Estimated by a model fitted to DFT

Fm-3m Co2MnAl(110) on I-42d CuGaS2(101) by ML-predicted r2SCAN+rVV10 (remark: this method failed a lab check: work of separation) -> interfacial work of separation 1.81 J m⁻²
Pm-3m HoMg(110) on P63/mmc Nb2GaC(0001) by ML-predicted r2SCAN+rVV10 -> interfacial work of separation 3.2 J m⁻²
P63/mmc Mg(10-10) on Im-3m Cs(110) by ML-predicted r2SCAN+rVV10 -> interfacial work of separation 0.57 J m⁻²
actinium(111)/magnesium germanide (111) stack by ML-predicted r2SCAN+rVV10 (remark: this method failed a lab check: work of separation) -> interfacial work of separation 1.19 J m⁻²
Cmc21 Rb2Se3(010) on Fm-3m CaO(100) by ML-predicted r2SCAN+rVV10 -> interfacial work of separation 0.41 J m⁻²
Zr$_5$Te$_6$(11$\bar{2}$0)/tantalum arsenide (001) stack by ML-predicted r2SCAN+rVV10 -> interfacial work of separation 3.11 J m⁻²
vanadium aluminum carbide (0001)/nickel monoboride (010) stack by ML-predicted r2SCAN+rVV10 -> interfacial work of separation 4.65 J m⁻²
Os(0001) on ScB2(10−11) (aluminium diboride structure) by ML-predicted r2SCAN+rVV10 (remark: this method has passed no lab check, and failed one on pairs that react) -> interfacial work of separation 4.05 J m⁻²